Neural-network predictions (not simulated directly):

* HfSnGeS4 in R-3m, (0001) surface: ML-r²SCAN+rVV10 predicted gap at face 0.81 eV
* HfO2 in C2/m, (010) surface: ML-r²SCAN predicted gap at face 4.20 eV
* Sr2CoUO6 in Fm-3m, (210) surface: ML-r²SCAN+U predicted gap at face 1.56 eV
* H2GeO3 in Cmc2_1, (110) surface: ML-r²SCAN predicted gap at face 4.48 eV
* RhAs2 in P2_1/c, (10-2) surface: ML-r²SCAN predicted gap at face 0.04 eV
* TiV7O12 in P1, (112) surface: ML-r²SCAN predicted gap at face 0.32 eV
* Te4H6ClCuN10 in P2/c, (100) surface: ML-r²SCAN+rVV10 predicted gap at face 0.97 eV
* Ba2Zn2Sb2O in P6_3/mmc, (10-11) surface: ML-r²SCAN predicted gap at face 0.74 eV
* SrAl2SiO3P2 in P2_12_12_1, (001) surface: ML-r²SCAN predicted gap at face 2.38 eV
* Sn(SeO3)2 in P2_1/c, (10-1) surface: ML-r²SCAN predicted gap at face 2.74 eV
* In3AsS6 in P-1, (101) surface: ML-r²SCAN+rVV10 predicted gap at face 1.48 eV
* CaMnTeO6 in P312, (0001) surface: ML-r²SCAN+U predicted gap at face 2.75 eV
* BiYO3 in R3c, (11-20) surface: ML-r²SCAN predicted gap at face 3.14 eV
* C11H16N3O8P in P-1, (12-1) surface: ML-r²SCAN+U predicted gap at face 2.61 eV
* CaAl2Te4 in Cccm, (010) surface: ML-r²SCAN+rVV10 predicted gap at face 1.70 eV
* NdGaO3 in P6_3/mmc, (10-11) surface: ML-r²SCAN (remark: 4f levels left out) predicted gap at face 3.06 eV